Estimates for ideal, clean interfaces

tetragonal lanthanum oxybromide (001)/rhombohedral copper aluminum oxide (011̄2)
functional: ML-predicted r2SCAN+rVV10
work of separation (WoS): 0.34 J/m^2

P63/mmc Ti3Al(10-10) on Cmcm VB(010)
functional: ML-predicted r2SCAN+rVV10
work of separation (WoS): 5.09 J/m^2

cubic YZn (111)/antifluorite dirhodium phosphide (111)
functional: ML-predicted r2SCAN+rVV10
work of separation (WoS): 3.03 J/m^2

fcc aluminum (100)/cubic Co₂MnSi (211)
functional: ML-predicted r2SCAN+rVV10
work of separation (WoS): 3.48 J/m^2

Pbcn Mo2C(101) on Cmcm DyCl3(001)
functional: ML-predicted r2SCAN+rVV10
remark: this method failed a lab check: work of separation
work of separation (WoS): 1.04 J/m^2

orthorhombic ruthenium diboride (110)/α-Pt₂Si (101)
functional: ML-predicted r2SCAN+rVV10
work of separation (WoS): 2.91 J/m^2

Cmcm YSi(010) on F-43m ZnSe(110)
functional: ML-predicted r2SCAN+rVV10
remark: this method failed a lab check: work of separation
work of separation (WoS): 1.11 J/m^2

fcc copper (110)/rhombohedral KHoS₂ (0001)
functional: ML-predicted r2SCAN+rVV10
remark: this method failed a lab check: work of separation
work of separation (WoS): 0.37 J/m^2

NaTl-type LiGa (111)/hexagonal Pt₂B (0001)
functional: ML-predicted r2SCAN+rVV10
work of separation (WoS): 2.43 J/m^2

rock-salt holmium arsenide (100)/cubic germanium (110)
functional: ML-predicted r2SCAN+rVV10
remark: this method failed a lab check: work of separation
work of separation (WoS): 1.16 J/m^2

titanium disilicide (010) (Cmcm)/tin selenide (100) (Pnma)
functional: ML-predicted r2SCAN+rVV10
remark: this method failed a lab check: work of separation
work of separation (WoS): 1.45 J/m^2

hexagonal YCu₅ (101̄0)/WC-type molybdenum phosphide (101̄0)
functional: ML-predicted r2SCAN+rVV10
work of separation (WoS): 3.34 J/m^2